Cl in Al at 450 K / ML-r2SCAN / free energy of segregation to grain boundaries: -1.4 eV